Machine-learning estimates, not calculations

ML-estimated HSE06 predicts that silicon in place of one carbon atom paired with a Fe_i interstitial in 4H-SiC has a reaction energy gain for Si_C(0) + Fe_i(+2) → Si_C–Fe_i(+2) of 1.18 eV. surrogate HSE06 gives the Mn_i-O_i pair in HfO2 [Pca21] a binding energy (positive if they attract) (Mn_i(+3) + O_i(0) → Mn_i–O_i(+3)) of 0.74 eV. ML-DFT-HSE06 predicts that an Al interstitial neighboring an interstitial vanadium atom in θ-alumina [C2/m, No. 12] has a binding energy E$_b$ (positive means attraction) for Al$_{\mathrm{i}}^{+1}$ + vanadium$_{\mathrm{i}}^{+1}$ -> (Al$_{\mathrm{i}}$-vanadium$_{\mathrm{i}}$)$^{+2}$ of 1.04 eV. surrogate HSE06 predicts that the first-neighbour pair formed by substitutional W on the Ga site and the C_Ga substitutional defect in wurtzite GaN [P63mc] (remark: shallow levels aren't counted) has a thermodynamic charge transition level (+2/+1) from the valence band of 2.6 eV.